ML estimates for materials that may not exist:

ScZrCoGe2 in C2/m | ML-DFT-r2SCAN | shear modulus of elasticity 79 GPa
rhombohedral RbLaSe2(10-14)/monoclinic tantalum pentoxide (100) interface | ML-r2SCAN+rVV10 (remark: this method failed a lab check) | ideal work of separation (W_sep) 0.68 J m⁻²
TaSeN in P-31c | ML-DFT-r2SCAN | Tr(κL)/3 of the isotopically pure material at 300 K (BTE, r2SCAN functional) 21.3 W/(m K)
In0.0625Ga0.9375As0.5625Sb0.4375/Al0.4375In0.5625P heterojunction, pseudomorphic on Hg0.0625Cd0.9375Se(110) | ML-HSE06 + spin-orbit coupling (remark: this method failed a lab check) | conduction band offset of In0.5625Al0.4375P with respect to In0.0625Ga0.9375As0.5625Sb0.4375 0.38 eV
Ir5Sn in C2/m, (11-2) surface | ML-RPBE | RPBE Ead(CO) -1.92 eV
(110)-oriented Pd3P surface in I-4 | ML-DFT-r2SCAN | work function Φ 4.78 eV
MgAlCuSn2BS8 in P-1, antisite Cu on the B sublattice | ML-r2SCAN with HSE06 band edges (remark: further charges may be stable) | (0/1-) charge transition level above the VBM 0.59 eV
CsPd2Rh2O8 in C2/m | ML-DFT-r2SCAN | E_f -0.90 eV per atom
Pm-3m TmMg(110) on Pnma CaSnO3(001) | ML-r2SCAN+rVV10 (remark: this method failed a lab check) | ideal work of separation (W_sep) 4.37 J m⁻²
melilite-type Ca2ZnSi2O7 | ML-DFT-r2SCAN | optical dielectric constant 2.88
(0001)-oriented Cr2Ir3O surface in P-6m2 | ML-RPBE | RPBE Ead(OH) 0.51 eV
ScPd3Zn2 in Cmmm | ML-DFT-r2SCAN | shear modulus of elasticity 46.7 GPa
TaMgGa2 in C2/m | ML-DFT-PBEsol | bulk modulus 106 GPa
(01-12)-oriented TaS2 surface in R-3m | ML-r2SCAN+rVV10 | surface formation energy 0.42 J m⁻²
ZnAs3Rh2 in P63/mmc | ML-r2SCAN+rVV10 | shear modulus of elasticity 34.6 GPa
MgHg2GeTe2Se2 in I-42m | ML-DFT-r2SCAN | Tr(κL)/3 of the isotopically pure material at 300 K (BTE, r2SCAN functional) 0.53 W/(m K)